- Ga2Ni(100) surface (space group No. 63): ML-RPBE C adsorption energy (RPBE) 3.3 eV
- In0.75Ga0.25As0.1875P0.8125/In0.5625Al0.0625Ga0.375P interface, coherently strained to (001)-oriented AlAs: ML-HSE06+SOC (remark: this method failed a lab check) VBM of the first layer relative to the second layer 0.2 eV
- Ga7S10 (space group No. 13): ML-r2SCAN+rVV10 CBM effective mass 1.3 m0
- ordered Ga0.5Al0.5F3 (space group No. 5): ML-r2SCAN high-frequency dielectric constant ε∞ (r2SCAN) 2.1
- Ru2AuSn (space group Fm-3m): ML-HSE06 predicted bandgap energy 0.0 eV
- Sc3Ca2Ge3(0001) surface (space group No. 193): ML-r2SCAN work function φ 2.4 eV
- BL ScAsS4: ML-r2SCAN+rVV10 (remark: this method failed a lab check) interfacial work of separation 0.24 J/m^2
- Sn8Si (space group I4/mmm): ML-r2SCAN plasma frequency ωp 8.5 eV
- AlN/GaAs1−xPx (x = 0.0625) interface, coherently strained to (001)-oriented AlAs0.5P0.5: ML-HSE06+SOC (remark: this method failed a lab check) VBM of the first layer relative to the second layer -1.7 eV
- Mg5Ti (space group No. 62): ML-r2SCAN predicted bandgap energy 0.0 eV
- monolayer MoSe2 on NbSe2: ML-r2SCAN+rVV10 unrelaxed work of separation W_sep 0.3 J/m^2
- PtCoF6 (space group No. 148): ML-HSE06 high-frequency dielectric constant 3.0
- CuTlCsF6 (space group No. 74), vacancy on the copper sublattice (V_Cu), in the growth limit that most favours this defect: ML-r2SCAN with HSE06 band edges (remark: further charges may be stable) energy of defect formation with the Fermi level at the gap centre 1.5 eV
- AlZn2LiTe4(102) surface (space group No. 121): ML-r2SCAN ionization potential 5.6 eV
- ML MoSSe (Se side down)/Sn (101): ML-r2SCAN+rVV10 unrelaxed work of separation W_sep 0.4 J/m^2
- HoCrO2Cl2 (space group Pmm2): ML-HSE06 (remark: 4f levels left out) predicted bandgap energy 3.8 eV
- Cu3Au (111)/YF3 (001) interface: ML-r2SCAN+rVV10 (remark: this method failed a lab check) ideal work of separation (W_sep) 0.6 J/m^2
- PtPdMgSi (space group No. 119): ML-r2SCAN plasma frequency ωp 5.4 eV
- AuAgO2 (space group No. 9): ML-r2SCAN valence-band hole effective mass 1.5 m0
- Al2NiLu3 (space group No. 1): ML-r2SCAN enthalpy of formation -0.5 eV/atom
- InCuMg(131) surface (space group No. 63): ML-r2SCAN surface energy 0.8 J/m^2
- Sr2PCl (space group No. 141): ML-HSEsol high-frequency dielectric constant 4.8
- SrCs2I4 (space group No. 122): ML-r2SCAN K0 13 GPa
- crystalline Mo3Ru on top of a-Al2O3: ML-r2SCAN (remark: a learned potential made the glass) unrelaxed work of separation 2.3 J/m^2